## AuAl2 (111)/monolayer PtSe2 contact
ML-r2SCAN+rVV10 with HSE06 band edges results
remark: this method failed a lab check
electron barrier: 0.88 eV

## AuIn2 (111)/monolayer BiOBr contact
ML-r2SCAN+rVV10 with HSE06 band edges results
remark: this method failed a lab check
electron barrier: -0.41 eV

## VS2/monolayer MoSSe (Se side down) contact
ML-r2SCAN+rVV10 with HSE06 band edges results
remark: this method failed a lab check
electron barrier: 1.66 eV

## W (110)/monolayer arsenene contact
ML-r2SCAN+rVV10 with HSE06 band edges results
remark: this method failed a lab check
electron barrier: 0.88 eV

## monolayer WSi2N4 on Td-MoTe2
ML-r2SCAN+rVV10 with HSE06 band edges results
remark: this method failed a lab check
electron barrier: 1.68 eV

## PtTe/monolayer ZrSe2 contact
ML-r2SCAN+rVV10 with HSE06 band edges results
remark: this method failed a lab check
electron barrier: 0.24 eV

## Re (0001)/monolayer ZrS3 contact
ML-r2SCAN+rVV10 with HSE06 band edges results
remark: this method failed a lab check
electron barrier: 0.08 eV

## Re (10-10)/monolayer GaTe contact
ML-r2SCAN+rVV10 with HSE06 band edges results
remark: this method failed a lab check
electron barrier: 0.86 eV

## Ta2Se/monolayer MoSe2 contact
ML-r2SCAN+rVV10 with HSE06 band edges results
remark: this method failed a lab check
electron barrier: 0.29 eV

## Mo (111)/monolayer InSe contact
ML-r2SCAN+rVV10 with HSE06 band edges results
remark: this method failed a lab check
electron barrier: 1.00 eV

## monolayer SnS on Mo(110)
ML-r2SCAN+rVV10 with HSE06 band edges results
remark: this method failed a lab check
electron barrier: 0.88 eV

## V (110)/monolayer SnSe contact
ML-r2SCAN+rVV10 with HSE06 band edges results
remark: this method failed a lab check
electron barrier: 0.74 eV